Calculated results with some random noise added

crystal & case & method & result \\
\hline
4H-SiC & single C atom replacing Si in the first coordination shell of the N-on-C substitution & approximate HSE06 & binding energy with pair and constituents neutral 2.07 eV \\
beta-Ga2O3 & complex of a N_O substitution and S at an O site & approximate HSE06 & binding energy of the pair in charge state -1 -0.1 eV \\